Estimated by a model fitted to DFT

At the ML-estimated r2SCAN+rVV10 level, I4/mmm Ba3In2O6(001) on top of Pnma Sb2Se3(101) shows a work of separation of 0.28 J/m².
According to ML-estimated r2SCAN+rVV10, Pm-3m ScAl3(100) on top of P6/mmm BaAg5(10-10) has a work of separation of 2.01 J/m².
At the ML-estimated r2SCAN+rVV10 level, Pm-3m LaMg(100) on top of Pm-3m TbMg(111) shows a work of separation of 1.6 J/m².
At the ML-estimated r2SCAN+rVV10 level, P4/mmm MnIr(101) on F-43m CdTe(110) (remark: this method failed a lab check: work of separation) shows a work of separation of 1.48 J/m².
According to ML-estimated r2SCAN+rVV10, the OsB2(110)/Ru(0001) interface (remark: this method has passed no lab check, and failed one on pairs that react) has a work of separation of 4.7 J/m².
At the ML-estimated r2SCAN+rVV10 level, I4/m Nb5Te4(110) on top of Cmcm CaAg(010) shows a work of separation of 0.93 J/m².
At the ML-estimated r2SCAN+rVV10 level, Fd-3m ZrW2(110) on Fm-3m Th(111) shows a work of separation of 3.53 J/m².
At the ML-estimated r2SCAN+rVV10 level, Cmc21 WP2(010) on top of C2/m Ta2Te3(20-1) shows a work of separation of 0.31 J/m².
According to ML-estimated r2SCAN+rVV10, I4/mcm Hf2Si(211) on top of P63/mmc Ti(10-11) has a work of separation of 4.11 J/m².
According to ML-estimated r2SCAN+rVV10, Pm-3m VTc(111) on R-3 BiI3(0001) (remark: this method failed a lab check: work of separation) has a work of separation of 1.56 J/m².
At the ML-estimated r2SCAN+rVV10 level, Pm-3m Ti3AlN(110) on top of F-43m LiAlSi(110) (remark: this method failed a lab check: work of separation) shows a work of separation of 2.87 J/m².
At the ML-estimated r2SCAN+rVV10 level, Aem2 Bi2TeO5(100) on Pm-3m CsCl(100) shows a work of separation of 0.19 J/m².
According to ML-estimated r2SCAN+rVV10, P63/mmc Ru(10-10) on top of P-3m1 Ag2BaS2(10-11) (remark: this method failed a lab check: work of separation) has a work of separation of 1.92 J/m².
At the ML-estimated r2SCAN+rVV10 level, F-43m CdS(100) on top of P4/nmm NdOCl(001) shows a work of separation of 0.51 J/m².
At the ML-estimated r2SCAN+rVV10 level, Pnnm Pd2B(010) on top of Fm-3m Co(111) shows a work of separation of 3.22 J/m².
At the ML-estimated r2SCAN+rVV10 level, Pm-3m ScPd3(100) on Pnma PrScO3(001) (remark: this method failed a lab check: work of separation) shows a work of separation of 1.8 J/m².
According to ML-estimated r2SCAN+rVV10, P63/m Ti3Se4(10-10) on P-3m1 Nd2O2S(0001) (remark: this method failed a lab check: work of separation) has a work of separation of 1.07 J/m².
According to ML-estimated r2SCAN+rVV10, Pt(111) on TaN-ended TaN(10−11) (tungsten carbide structure) (remark: this method has passed no lab check, and failed one on pairs that react) has a work of separation of 3.7 J/m².
At the ML-estimated r2SCAN+rVV10 level, P6/mmm TiB2(10-11) on Fm-3m PbF2(111) (remark: this method failed a lab check: work of separation) shows a work of separation of 1.04 J/m².
According to ML-estimated r2SCAN+rVV10, Pm-3m SrTiO3(110) on Immm LiC(101) has a work of separation of 0.68 J/m².
At the ML-estimated r2SCAN+rVV10 level, Fm-3m TaN(100) on Pbca HfO2(001) (remark: this method failed a lab check: work of separation) shows a work of separation of 2.23 J/m².
According to ML-estimated r2SCAN+rVV10, Pmmm KAuO2(010) on top of R-3m CuRhO2(01-12) has a work of separation of 0.44 J/m².
At the ML-estimated r2SCAN+rVV10 level, I4/mmm TiGa3(112) on top of I4/mcm Ba3SiO5(001) (remark: this method failed a lab check: work of separation) shows a work of separation of 1.39 J/m².
At the ML-estimated r2SCAN+rVV10 level, P-6m2 WC(10-10) on Pmn21 AgCu2PS4(010) (remark: this method failed a lab check: work of separation) shows a work of separation of 1.13 J/m².